Surrogate-model predictions

According to ML-estimated DFT (r2SCAN), interstitial Ru (Ru(i)) diffusion in zincblende ZnTe (net charge +4) has a migration barrier of 1.33 eV.

According to surrogate hybrid DFT (HSE06), the Fe–vacancy pair moving on the Sn sublattice in rutile SnO2 (net charge -4) has a migration barrier of 2.49 eV.

According to estimated DFT (r2SCAN), F migration by the vacancy mechanism in TiO2 (space group I41/amd) (anatase, on O's site, paired with a vacancy of O, charge +1) has a migration barrier of 2.39 eV.

According to ML-estimated DFT (r2SCAN), the Lu–vacancy pair moving on the Al sublattice in fcc Al has a migration barrier of 1.47 eV.

At the surrogate hybrid DFT (HSE06) level, the Ni–vacancy pair moving on the Ga sublattice in zincblende GaSb (singly positive) shows a migration barrier of 1.34 eV.

At the ML-DFT (r2SCAN) level, W migration by the vacancy mechanism in ZnS (space group F-43m) (zinc-blende, on Zn's site, paired with a vacancy of Zn, charge -1) shows a migration barrier of 1.78 eV.

According to ML-DFT (r2SCAN), Al migration by the vacancy mechanism in NiSi (space group Pnma) (orthorhombic, on Si's site, paired with a vacancy of Si) has a migration barrier of 1.57 eV.

According to ML-DFT (r2SCAN), the H–vacancy pair moving on the Cu sublattice in fcc Cu has a migration barrier of 0.53 eV.

According to estimated hybrid DFT (HSE06), the Zr–vacancy pair moving on the Si sublattice in 3C-SiC (doubly negative) has a migration barrier of 4.12 eV.

At the ML-DFT (r2SCAN) level, interstitial I (I(i)) diffusion in rutile GeO2 (singly positive) shows a migration barrier of 0.94 eV.

At the ML-predicted DFT (r2SCAN) level, interstitial Cu (Cu(i)) diffusion in corundum Al2O3 (net charge 0) shows a migration barrier of 1.51 eV.

According to surrogate hybrid DFT (HSE06), interstitial Ga (Ga(i)) diffusion in bixbyite In2O3 (singly positive) has a migration barrier of 1.25 eV.